Estimates, from a fitted model

ML-estimated C33 [gigapascals]:
InVSe4 is 41